ML estimates for materials that may not exist (not first-principles results).

formula & symmetry & case & functional & remark & result \\
\hline
Fddd TiSi2(111) on Cmcm CsCuO(110) & - & - & ML-r2SCAN+rVV10 with HSE06 band edges & this method failed a lab check & Schottky barrier height for electrons 1.63 eV \\
cubic CaIn$_2$O$_4$ (calcium indium oxide) & Fd-3m & nickel replacing indium ($\mathrm{Ni_{In}}$) & ML-r2SCAN with HSE06 band edges & further charges may be stable & ε(+/0) − E$_v$ 1.56 eV \\
bilayer NiGa2S4 & - & - & ML-r2SCAN+rVV10 & this method failed a lab check & work of adhesion (W$_{ad}$) 0.271 J m-2 \\
monoclinic strontium gallium uranium oxide SrGaUO$_5$ & C2/c & - & ML-r2SCAN+U & - & heat of formation -3.11 eV per atom \\
monoclinic Ni$_3$Sn$_4$ (001) on a cubic RuAl (100) substrate, coincidence cell 2 & - & - & ML-r2SCAN+rVV10 & this method failed a lab check & ideal work of separation (W$_{sep}$) 4.39 J m-2 \\
hexagonal Zr$_6$Mn$_3$Al$_6$NiAu$_2$ & P-62m & (10-10) surface & ML-r2SCAN & - & workfunction 3.80 eV \\
orthorhombic Mg$_6$Zr$_2$Nb$_3$V$_3$As$_3$C$_4$ & Pmm2 & - & ML-r2SCAN & - & plasma frequency 2.42 eV \\
triclinic C$_6$H$_5$Br$_3$KNO$_5$Ru & P-1 & - & ML-r2SCAN+rVV10 & - & hole eff. mass 14.4 m_e \\
LaSb4Mo3Rh & C2/m & (010) surface & ML-r2SCAN & - & workfunction 4.13 eV \\
Ir (001) on a NaF (001) (rock salt structure) substrate & - & - & ML-r2SCAN+rVV10 & this method failed a lab check & separation work 0.45 J m-2 \\
monoclinic LuNbO$_4$ (22-1) on a cubic GaN (110) substrate & - & - & ML-r2SCAN+rVV10 & this method failed a lab check & ideal work of separation (W$_{sep}$) 1.97 J m-2 \\
triclinic Ca$_2$Cu$_2$Ni$_2$Ge$_3$Pd & P1 & - & ML-r2SCAN & - & plasma frequency 4.50 eV \\
amorphous Nb65Si35 oxide & - & - & ML-r2SCAN+rVV10 & a learned potential made the glass & energy of formation -2.87 eV per atom \\
monoclinic Sr(SCN)$_2$ (strontium thiocyanate) & C2/c & fluorine replacing sulfur ($\mathrm{F_{S}}$) & ML-r2SCAN with HSE06 band edges & further charges may be stable & ε(0/−) − E$_v$ 1.59 eV \\
orthorhombic francium cesium niobium chloride FrCs$_3$Nb$_4$Cl$_{24}$ & Ibam & (123) surface & ML-r2SCAN+rVV10 & - & ionization potential 7.33 eV \\
orthorhombic CaGa$_2$Al intermetallic & Cmcm & - & ML-r2SCAN & - & heat of formation -0.39 eV per atom \\
rhombohedral RbBO$_2$ (rubidium metaborate) & R-3c & (11-20) surface & ML-r2SCAN & - & surface energy per unit area 0.30 J m-2 \\
triclinic TeH$_{18}$C$_6$Se$_3$O$_6$ & P-1 & - & ML-r2SCAN & without LO-TO splitting & highest Γ-point phonon frequency 3429 1/cm \\
La5CuNiPdPb3 & F222 & neutral La vacancy, La-rich & ML-r2SCAN & - & energy of formation 2.33 eV \\
amorphous As18Se60Te22 & - & - & ML-r2SCAN with HSE06's shift & a learned potential made the glass; this method failed a lab check & predicted Tauc bandgap E$_g$ 1.06 eV \\
rhombohedral cesium neodymium telluride CsNdTe$_2$ & R-3m & - & ML-r2SCAN & - & bulk modulus B$_0$ 27.5 GPa \\
amorphous Hf46N45Sr9 oxide & - & - & ML-r2SCAN+rVV10 & a learned potential made the glass & density 6.30 g/cm^3 \\
CsGaAs & P21/c & - & ML-r2SCAN+rVV10 & - & shear modulus 12.0 GPa \\
orthorhombic Mg$_6$SnBi$_3$ intermetallic & Pmma & - & ML-r2SCAN+rVV10 & - & heat of formation -0.18 eV per atom \\